NaNi3O4 in Cmmm by ML-HSE06 -> formation energy -1.26 eV/atom